Machine-learning estimates, not calculations

cubic CdTe, Cd monovacancy adjacent to a Sc-on-Cd substitution (V_{Cd}–Sc_{Cd}) by estimated HSE06 (remark: shallow levels aren't counted) → charge-state transition level (-/+) referenced to the VBM 0.33 eV
InGaZnO4 (P2/m), Si on In's site next to interstitial O, an ordered alloy by ML-predicted HSE06 (remark: shallow levels aren't counted) → charge-state transition level (-/+) referenced to the VBM 2.4 eV
4H-SiC, interstitial Li atom adjacent to a Zr-on-C substitution (Li_{i}–Zr_{C}) by estimated HSE06 (remark: shallow levels aren't counted) → charge-state transition level (2+/3+) referenced to the VBM 0.41 eV
ZB InP, Sn-on-In substitution adjacent to an As-on-In substitution (Sn_{In}–As_{In}) by surrogate HSE06 (remark: shallow levels aren't counted) → charge-state transition level (+/2+) referenced to the VBM 0.54 eV
zircon-type ZrSiO4, interstitial Cu atom adjacent to a Mg-on-Si substitution (Cu_{i}–Mg_{Si}) by ML-HSE06 (remark: shallow levels aren't counted) → charge-state transition level (0/+) referenced to the VBM 1.2 eV
θ-Al2O3 (C2/m), Mg on Al's site next to Nb on Al's site by surrogate HSE06 (remark: shallow levels aren't counted) → charge-state transition level (-/0) referenced to the VBM 4.85 eV
diamond (C), interstitial F atom adjacent to a native C interstitial (F_{i}–C_{i}) by estimated HSE06 (remark: shallow levels aren't counted) → charge-state transition level (2-/-) referenced to the VBM 5.14 eV
HfSiO4 (I41/amd), Be on Hf's site next to interstitial Cl by ML-estimated HSE06 (remark: shallow levels aren't counted) → charge-state transition level (0/+) referenced to the VBM 0.95 eV
m-ZrO2, interstitial K atom adjacent to a Ba-on-Zr substitution (K_{i}–Ba_{Zr}) by estimated HSE06 (remark: shallow levels aren't counted) → charge-state transition level (-/+) referenced to the VBM 1.45 eV
beta-Si3N4 (P63/m), C-on-Si substitution adjacent to a C-on-N substitution (C_{Si}–C_{N}) by ML-predicted HSE06 (remark: shallow levels aren't counted) → charge-state transition level (3-/-) referenced to the VBM 4.92 eV
MgO (Fm-3m), S-on-O substitution adjacent to a Ga-on-Mg substitution (S_{O}–Ga_{Mg}) by ML-estimated HSE06 (remark: shallow levels aren't counted) → charge-state transition level (+/3+) referenced to the VBM 0.04 eV
baddeleyite-type HfO2, native O interstitial adjacent to a Na-on-Hf substitution (O_{i}–Na_{Hf}) by surrogate HSE06 (remark: shallow levels aren't counted) → charge-state transition level (5-/3-) referenced to the VBM 3.2 eV
wurtzite AlN (P63mc), Li on Al's site next to a vacancy of Al by ML-estimated HSE06 (remark: shallow levels aren't counted) → charge-state transition level (-/0) referenced to the VBM 1.67 eV
wurtzite GaN (P63mc), interstitial Cu next to interstitial F by ML-HSE06 (remark: shallow levels aren't counted) → charge-state transition level (0/+) referenced to the VBM 0.94 eV
ZrHfO4 (Pc), Hf monovacancy adjacent to a Be-on-Hf substitution (V_{Hf}–Be_{Hf}), alloy with ordered site occupancy by ML-estimated HSE06 (remark: shallow levels aren't counted) → charge-state transition level (6-/4-) referenced to the VBM 2.43 eV
zincblende GaP (F-43m), interstitial C atom adjacent to a Hf-on-Ga substitution (C_{i}–Hf_{Ga}) by ML-estimated HSE06 (remark: shallow levels aren't counted) → charge-state transition level (+/2+) referenced to the VBM 0.12 eV